Formula & Symmetry & Case & Method & Remark & Result \\
\hline
CaHfO₃/PbHf₀.₂₅Zr₀.₇₅O₃, coherently strained to (001)-oriented Ca₀.₅Pb₀.₅Zr₀.₇₅Ti₀.₂₅O₃ & - & - & an ML model of a dielectric-dependent hybrid + spin-orbit coupling & this method failed a lab check & conduction-band offset (PbZr₀.₇₅Hf₀.₂₅O₃ minus CaHfO₃) -2.32 eV \\
MgI₂ (0001) [P3̄m1]/LiI (100) [Fm3̄m] interface & - & - & ML-r2SCAN+rVV10 with HSE06 band edges & - & valence-band offset (MgI₂ minus LiI) -0.53 eV \\
Ga2Te3 & P21/c & - & ML-r2SCAN+rVV10 & - & effective hole mass 0.78 m_0 \\
CsHgBi & P2₁/m, #11 & - & ML-r2SCAN+rVV10 & - & shear modulus G 7.0 GPa \\
Ag₃LiNiSeO₆ & C2, #5 & - & ML-r2SCAN+U & - & effective hole mass 1.97 m_0 \\
In₀.₁₈₇₅Al₀.₁₂₅Ga₀.₆₈₇₅As₀.₃₇₅P₀.₆₂₅/GaP₀.₈₁₂₅As₀.₁₈₇₅, coherently strained to (001)-oriented GaAs & - & - & ML-HSE06 + spin-orbit coupling & this method failed a lab check & conduction-band offset (GaAs₀.₁₈₇₅P₀.₈₁₂₅ minus In₀.₁₈₇₅Al₀.₁₂₅Ga₀.₆₈₇₅As₀.₃₇₅P₀.₆₂₅) -0.15 eV \\
Ga₂O₃ (100) [C2/m]/La₂O₂S (0001) [P3̄m1] interface & - & - & ML-r2SCAN+rVV10 & this method failed a lab check & interfacial work of separation 0.99 J/m2 \\
La₃As₂Te & P3̄m1, #164 & (0001) slab & ML-r2SCAN+rVV10 & - & E_surf 1.21 J/m2 \\